Estimates for ideal, clean interfaces

Q: What does ML-r2SCAN+rVV10 give for Fm-3m Co2MnAl(110) on Fm-3m YSe(100)?
A: The W_sep is 1.86 J/m2.

Q: What does ML-r2SCAN+rVV10 give for Pd3Te2 (021) (Cmcm) on top of MoO2 (101) (P4_2/mnm)?
A: The W_sep is 1.53 J/m2.

Q: What does ML-r2SCAN+rVV10 give for YOF (0001) covered by Cu3Au (111) (remark: this method failed a lab check: a work of adhesion's change between two substrates)?
A: The W_sep is 0.42 J/m2.

Task: estimate the ML-r2SCAN+rVV10 result for Ti2AlC (0001) (P6_3/mmc) on top of NdPdBi (110) (F-43m) (remark: this method failed a lab check: work of separation).
Answer: W_sep 2.76 J/m2

Task: estimate the ML-r2SCAN+rVV10 result for BaWO4 (112) (I4_1/a) on top of ZnF2 (100) (P4_2/mnm).
Answer: W_sep 0.86 J/m2

Task: estimate the ML-r2SCAN+rVV10 result for YPt3 (110) (Pm-3m) on top of Cu6Sn5 (100) (C2/c).
Answer: W_sep 3.33 J/m2

Task: estimate the ML-r2SCAN+rVV10 result for Nb3Te (110) (Pm-3n) on top of Ni2Si (100) (Pnma).
Answer: W_sep 4.91 J/m2

Q: What does ML-r2SCAN+rVV10 give for W (110) (Im-3m) on top of K2PtS2 (011) (Immm) (remark: this method failed a lab check: work of separation)?
A: The W_sep is 0.96 J/m2.

Q: What does ML-r2SCAN+rVV10 give for SnSb2Te4 (0001) (R-3m) on top of CdSe (0001)A (P6_3mc)?
A: The W_sep is 0.2 J/m2.

Q: What does ML-r2SCAN+rVV10 give for Hf2Si (101) (I4/mcm) on top of LaCuOSe (101) (P4/nmm) (remark: this method failed a lab check: work of separation)?
A: The W_sep is 2.13 J/m2.

Task: estimate the ML-r2SCAN+rVV10 result for Ta2N (10-10) (P-31m) on top of CdP2 (010) (Pna2_1) (remark: this method failed a lab check: work of separation).
Answer: W_sep 2.41 J/m2

Q: What does ML-r2SCAN+rVV10 give for Fm-3m NbC(100) on P63/mmc Ta2AlC(0001)?
A: The W_sep is 4.29 J/m2.